{"formula": "In2MgPdO6", "sg": "P2_1/c", "xc": "ML-r2SCAN+U", "F_vib(600 K) [meV per atom]": -41}
{"formula": "MgHg2Te3", "sg": "Cc", "xc": "ML-r2SCAN meta-GGA", "F_vib(600 K) [meV per atom]": -259}
{"formula": "Li2ZnBr2Cl2", "sg": "I4/mmm", "xc": "ML-r2SCAN+rVV10", "F_vib(600 K) [meV per atom]": -168}
{"formula": "Rb2LiBr3", "sg": "Pnma", "xc": "ML-r2SCAN+rVV10", "F_vib(600 K) [meV per atom]": -239}
{"formula": "CuZn2MnS4", "sg": "I-42m", "xc": "ML-r2SCAN meta-GGA", "F_vib(600 K) [meV per atom]": -134}
{"formula": "CdFeO2(OH)", "sg": "Cmc2_1", "xc": "ML-r2SCAN+U", "F_vib(600 K) [meV per atom]": -6}
{"formula": "CsInF4", "sg": "Pnma", "xc": "ML-r2SCAN meta-GGA", "F_vib(600 K) [meV per atom]": -149}
{"formula": "BaGeMoO6", "sg": "P312", "xc": "ML-r2SCAN meta-GGA", "F_vib(600 K) [meV per atom]": -54}
{"formula": "InGeF7", "sg": "P2_1", "xc": "ML-r2SCAN meta-GGA", "F_vib(600 K) [meV per atom]": -68}
{"formula": "Sr3SnS4", "sg": "R-3m", "xc": "ML-r2SCAN+rVV10", "F_vib(600 K) [meV per atom]": -176}
{"formula": "Cs2Mn3Se4", "sg": "P2/c", "xc": "ML-r2SCAN meta-GGA", "F_vib(600 K) [meV per atom]": -214}
{"formula": "Ti2MgC", "sg": "R3m", "xc": "ML-r2SCAN meta-GGA", "F_vib(600 K) [meV per atom]": -56}
{"formula": "Zn2InMnS4", "sg": "I-42m", "xc": "ML-r2SCAN meta-GGA", "F_vib(600 K) [meV per atom]": -145}
{"formula": "Li6SiTc2Cl6F12", "sg": "P3m1", "xc": "ML-r2SCAN meta-GGA", "F_vib(600 K) [meV per atom]": -83}
{"formula": "RbSc5S8", "sg": "P-1", "xc": "ML-r2SCAN+rVV10", "F_vib(600 K) [meV per atom]": -120}
{"formula": "MnAu6Zn5", "sg": "P2/m", "xc": "ML-r2SCAN meta-GGA", "F_vib(600 K) [meV per atom]": -232}